ML-r²SCAN+U predicts that Sr₂CdScO₆ (strontium cadmium scandium oxide) (C2/m) has a density of states at the Fermi level of 0.486 per eV per atom. ML-r²SCAN gives MgTi₄N₂Bi (P6̄m2) a density of states at the Fermi level of 0.61 per eV per atom. ML-r²SCAN predicts that AuMnTe₂ (gold manganese telluride) (I4̄m2) has a density of states at the Fermi level of 0.364 per eV per atom. ML-r²SCAN gives ZnPdO2 (Pmmm) a density of states at the Fermi level of 0.128 per eV per atom. ML-r²SCAN predicts that intermetallic Pd₆Zn₅Bi (Cmmm) has a density of states at the Fermi level of 0.322 per eV per atom. ML-r²SCAN gives MgIr5Ti2 (I4/mmm) a density of states at the Fermi level of 0.568 per eV per atom. ML-r²SCAN predicts that intermetallic Ta₄CuIr₃ (Pmmm) has a density of states at the Fermi level of 0.70 per eV per atom. ML-r²SCAN gives Ge₃MoN₄ (P3m1) a density of states at the Fermi level of 0.068 per eV per atom. ML-GGA-PBEsol gives Na₆CaZr₅Re₁₁N₂₆ (Pnma) a density of states at the Fermi level of 0.222 per eV per atom. ML-r²SCAN predicts that Ta2Nb3Sn2Ir2Au4 (P4/mmm) has a density of states at the Fermi level of 0.578 per eV per atom. ML-r²SCAN+rVV10 gives KHf₆Nb₁₆Si₄Te₂₅ (P4/mmm) a density of states at the Fermi level of 0.219 per eV per atom. ML-r²SCAN gives Ca₂BiPdO₆ (calcium bismuth palladium oxide) (P2₁/c) a density of states at the Fermi level of 0.196 per eV per atom. ML-r²SCAN gives intermetallic Sc₆Ni₄Pt₁₅Au₄ (Immm) a density of states at the Fermi level of 0.515 per eV per atom. ML-r²SCAN predicts that intermetallic Sc₅Cu₄ (Pnma) has a density of states at the Fermi level of 0.75 per eV per atom. ML-r²SCAN predicts that Fe₂Ca₄N (iron calcium nitride) (P3̄m1) has a density of states at the Fermi level of 0.483 per eV per atom. ML-r²SCAN gives intermetallic Sr₃V₄Cd₂Bi₄ (I4/mmm) a density of states at the Fermi level of 0.388 per eV per atom.